Surrogate-model predictions

{"formula": "Fm-3m Pt(111) on P63/mmc Re(10-10)", "xc": "ML-r²SCAN+rVV10", "work per unit area to separate the interface into two free surfaces [J m⁻²]": 5.48}
{"formula": "Pcca BiGaO3(001) on Cmcm Ta3N5(110)", "xc": "ML-r²SCAN+rVV10", "work per unit area to separate the interface into two free surfaces [J m⁻²]": 1.53}
{"formula": "GaGeTe(0001) deposited on BaTe(100)", "xc": "ML-r²SCAN+rVV10", "work per unit area to separate the interface into two free surfaces [J m⁻²]": 0.28}
{"formula": "Fdd2 Au2O3(110) on R-3m Ba2NF(10-14)", "xc": "ML-r²SCAN+rVV10", "work per unit area to separate the interface into two free surfaces [J m⁻²]": 3.73}
{"formula": "Sc-terminated ScB₂(112̄1) (aluminium diboride type)/Mo(110) interface", "xc": "ML-r²SCAN+rVV10", "remark": "this method has passed no lab check, and failed one on pairs that react", "reversible work per unit area to separate the interface into two free surfaces [J m⁻²]": 2.81}
{"formula": "PtSi(101) deposited on Ti₃B₄(001)", "xc": "ML-r²SCAN+rVV10", "work per unit area to separate the interface into two free surfaces [J m⁻²]": 3.6}
{"formula": "Fm-3m Ir2P(100) on P4/mmm MnPt(001)", "xc": "ML-r²SCAN+rVV10", "work per unit area to separate the interface into two free surfaces [J m⁻²]": 6.29}
{"formula": "K(100) deposited on Rh(100)", "xc": "ML-r²SCAN+rVV10", "work per unit area to separate the interface into two free surfaces [J m⁻²]": 1.44}